Surrogate-model predictions

Crystal & System & Functional & Remark & Result \\
\hline
hexagonal GaN & one Mn atom in place of a host Ga atom as a nearest neighbour of Zr occupying one Ga site & estimated HSE06 & shallow levels aren't counted & ε(+2/+1) above the valence band maximum 0.41 eV \\
α-quartz SiO2 & Cr_i-Li_i pair & ML-HSE06 & - & binding energy (positive if they attract) (Cr_i(0) + Li_i(-1) → Cr_i–Li_i(-1)) 1.15 eV \\
ferroelectric orthorhombic HfO2 & Ni atom at an interstitial site beside a W atom occupying a Hf site & estimated HSE06 & shallow levels aren't counted & depth of the +1/0 level below the CBM 2.57 eV \\
beta-Si3N4 & Be_Si-Ge_Si complex & ML-HSE06 & - & complex binding energy with E_F at the valence band's top 0.15 eV \\
theta-Al2O3 & Be on Al's site next to In on Al's site & estimated HSE06 & shallow levels aren't counted & transition level below conduction band (0/-1) 5.49 eV \\
4H-SiC & C substituting for Si directly beside a single In atom replacing Si & ML-estimated HSE06 & shallow levels aren't counted & thermodynamic charge transition level (0/-1) from the valence band 0.67 eV \\
rutile GeO2 & As on O's site next to Mg on Ge's site & estimated HSE06 & shallow levels aren't counted & energy of the +5/+3 transition above the valence band top 0.76 eV \\
monoclinic ZrO2 & nearest-neighbor pair of La replacing a Zr atom and substitutional Ag on the Zr sublattice & ML-predicted HSE06 & - & binding energy of the complex formed via Ag_Zr(-3) + La_Zr(-1) → Ag_Zr–La_Zr(-4) -0.23 eV \\